Estimates, from a fitted model

For each compound: ML-estimated average volume per atom [Å³ per atom]; ML-estimated formation enthalpy [eV/at.]; ML-estimated thermal conductivity [W/(m K)]; ML-estimated rigidity modulus [GPa]
FeB2Te2 = 18.1 -0.06 9 30
RhNi2 = 12.0 -0.01 90 90
Ca2Sb1.96P0.04O7 = 12.4 -2.44 2.7 90
PrAs4Cd2 = 24 -0.56 1.3 30
EuSr6IO7 = 19.2 -3.07 2.2 43
KNi0.1Co0.9Si2 = 21 -0.24 6.9 28
SbH5Nd2S8 = 18.7 -0.90 0.8 16
La3Tl4B4Se20 = 26 -0.71 0.67 12